Compound	Symmetry	System	Method	Remark	Result
BeAu on CdSe(000-1)	-	-	ML-r2SCAN with HSE06 band edges	this method failed a lab check	Schottky barrier Φ$_{n}$ 0.1 eV
InS (100)/Ag$_{2}$BaS$_{2}$ (0001)	-	-	ML-r2SCAN+rVV10	this method failed a lab check	work of separation W$_{sep}$ 0.4 J m-2
a-Zn$_{0.6}$B$_{0.3}$K$_{0.1}$O$_{x}$	-	-	ML-r2SCAN+rVV10	a learned potential made the glass	density (d) 4.1 g cm⁻³
tetragonal TiRhPt$_{2}$	No. 123	-	ML-r²SCAN	-	Drude plasma energy ħΩ_p 4.6 eV
NbC (100)/MoSi$_{2}$N$_{4}$ monolayer contact	-	-	ML-r2SCAN+rVV10	-	work per unit area to rigidly separate the interface 0.5 J m-2
triclinic Nb$_{2}$Se$_{9}$	No. 2	H$_\text{i}$ center	ML-r2SCAN+rVV10 with HSE06 band edges	further charges may be stable	charge-state transition level (0/−1) referenced to the VBM 0.6 eV
Ni (001) coating on NaTaO$_{3}$ (120) (orthorhombic perovskite structure)	-	-	ML-r2SCAN+rVV10 with HSE06 band edges	-	Schottky barrier Φ$_{n}$ 0.4 eV
orthorhombic Al$_{2}$In$_{2}$Ni$_{2}$IrPt	No. 51	-	ML-r²SCAN	-	incompressibility 168 GPa
amorphous W47Ni31Ga22	-	-	ML-r²SCAN	a learned potential made the glass; the modulus is about 15% above a fully relaxed glass's	modulus of elasticity in tension 169 GPa
Al (001) coating on CaSnO$_{3}$ (001) (orthorhombic perovskite structure)	-	-	ML-r2SCAN+rVV10 with HSE06 band edges	-	Schottky barrier Φ$_{n}$ 0.1 eV
R-3c AlF3(01-12) on R-3c IrF3(01-12)	-	-	ML-r2SCAN+rVV10	this method failed a lab check	work of separation W$_{sep}$ 2.0 J m-2
tetragonal BaMgCoSn$_{2}$	No. 119	-	ML-r²SCAN	-	Drude plasma energy ħΩ_p 1.8 eV